Wherever a method is named below, the value is a machine-learned estimate of what it would give, not a calculation or measurement. Some random noise has been added.

If ML-estimated r²SCAN is used for the Rh(001)/AlF3(10-10) stack with hydrogen at a dose of 1.3e15 cm^-2 between the layers (remark: not checked against measurements), the resulting work of separation (relaxed separated slabs minus the joined interface, per unit area, with the impurity on its preferred side) is 0.0 J m⁻².
Density functional theory with ML-estimated r²SCAN puts the relaxed interfacial work of separation for the Bi(0001)/V-terminated V2AlC(0001) junction incorporating hydrogen at a dose of 3.5e14 cm^-2 (remark: not checked against measurements) at 1.68 J m⁻².
What does ML-estimated r²SCAN+rVV10 give for the relaxed work of separation (cost per unit area of detaching the film, with the impurity on the more favourable face) of B-terminated NbB2(0001) covered first with phosphorus at 0.62 monolayer coverage and then with Cu(111) (remark: this method has passed no lab check, and failed one on pairs that react)? 1.3 J m⁻².
The relaxed work of separation (impurity left on the energetically preferred surface) for Al(111) bonded to MgF2(110) with 1/2 ML of chromium in between (remark: this method failed a lab check: a work of adhesion's change between two substrates), according to ML-estimated r²SCAN+rVV10, is 0.5 J m⁻².
System: Cu(111) bonded to WO3(010) with 9.0 atoms of fluorine per square nanometre in between (remark: this method failed a lab check: a work of adhesion's change between two substrates); functional: ML-estimated r²SCAN+rVV10; relaxed separation energy per unit area: 0.9 J m⁻².
The ML-estimated r²SCAN data give the work of separation (relaxed, with the impurity staying on whichever surface gives the lower energy) for the Nb(110)/Ta2C(0001) stack with 8.4 chlorine atoms per square nanometre between the layers (remark: not checked against measurements) as 0.5 J m⁻².
